Estimated by a model fitted to DFT

Q: What does ML-DFT-HSE06 give for the (Ta_{In} + Cr_{i}) complex in InGaZnO4 [P2/m] (an ordered alloy) (remark: shallow levels aren't counted)?
A: The charge-state transition level (5+/4+) referenced to the VBM is 0.83 eV.

Q: What does ML-predicted DFT-HSE06 give for the (P_{Ga} + V_{As}) complex in GaAs (remark: shallow levels aren't counted)?
A: The charge-state transition level (+/0) referenced to the VBM is 0.88 eV.